Approximate values from a learned model for known or invented materials

Crystal & Symmetry & Case & Functional & Remark & Result \\
\hline
Ag2 Ba1 Cu1 O8 V2 & No. 225 & - & ML-r2SCAN+U & - & predicted bandgap energy 1.30 eV \\
Hf1 La1 Ru1 Si2 & No. 119 & - & ML-r2SCAN, quasi-harmonic to first order & - & direction-averaged linear expansion coefficient α$_L$(300 K) computed with the r2SCAN functional 7.7 ×10⁻⁶ K⁻¹ \\
Ca3SeS2 & P-3m1 & Br on Se's site & ML-r2SCAN with HSE06 band edges & further charges may be stable & (+1/0) CTL above the VBM 3.07 eV \\
Ca1 O6 Ru1 Sr2 & No. 14 & - & ML-r²SCAN & - & plasma energy ħω_p 0.77 eV \\